A fitted model's guesses (not simulated directly).

With ML-r2SCAN+rVV10, we obtain for SbH4PO4F6 [C2/c, monoclinic] a conduction-band effective mass of 0.88 m_e.

Calculations on gallium vacancy diffusion in Ga5Ge2 [Pnma, orthorhombic] (ion charge: 2, path: the easiest) with ML-HSE06 on a learned potential's paths yield a migration energy of 0.39 eV.